Surrogate-model predictions

1. β-Ga2O3, nearest-neighbor pair of phosphorus at an oxygen site and germanium at a gallium site: ML-HSE06 binding energy (positive if they attract) (Fermi level at the conduction band's bottom) 0.81 eV
2. 4H-SiC, Ge occupying one Si site adjacent to one As atom in place of a host C atom: ML-HSE06 complex binding energy, As_C(+1) + Ge_Si(0) → As_C–Ge_Si(+1) -0.09 eV
3. TaN, B on the N site paired with a N vacancy, WC-type: ML-r2SCAN kinetic barrier to long-range diffusion 4.49 eV
4. HfZrO4 in Pc, Zr substituting for O beside K in place of one Hf atom, an ordered alloy: estimated HSE06 fixed-charge binding energy (q = +4) 3.76 eV
5. wurtzite GaN in P63mc, W on Ga's site next to interstitial Ga: surrogate HSE06 (remark: shallow levels aren't counted) transition level above valence band (+4/+3) 0.65 eV
6. bixbyite In2O3, Co_int carrying total charge 0: surrogate r2SCAN migration barrier 0.55 eV
7. bulk hexagonal BN, Mn-on-B substitution and Ca occupying one B site side by side: estimated HSE06 energy released by the reaction Ca_B(-1) + Mn_B(-1) → Ca_B–Mn_B(-2) -0.36 eV
8. wurtzite AlN, single Fe atom replacing Al as a nearest neighbour of substitutional C on the Al site: estimated HSE06 binding energy (positive if they attract) (C_Al(+1) + Fe_Al(0) → C_Al–Fe_Al(+1)) 0.25 eV
9. monoclinic HfO2 in P21/c, Te_O-Be_i complex: ML-HSE06 charge-neutral pair binding energy 0.72 eV
10. germanium, Cr_i-Cu_i complex: surrogate HSE06 binding energy with the Fermi level at mid-gap 0.15 eV
11. zinc-blende SiGe, Al_Ge-Mn_Ge pair, an ordered alloy: ML-HSE06 association energy for Al_Ge(-1) + Mn_Ge(0) → Al_Ge–Mn_Ge(-1) 0.11 eV
12. alpha-quartz SiO2, yttrium atom occupying a silicon site beside boron on the silicon site: ML-estimated HSE06 neutral complex dissociation energy 1.8 eV